ML estimates for real and hypothetical materials.

[ML-r²SCAN] Sn5Se9 (R-3m): K0 = 26.5 GPa
[ML-r²SCAN] AgAu₂GaSc₄ (R3̄m): K0 = 101 GPa
[ML-r²SCAN] Ir₄SmSrGe₄ (P4/mmm): K0 = 129 GPa
[ML-r²SCAN] Ni₂HgHoAs₂ (P3̄m1): K0 = 96 GPa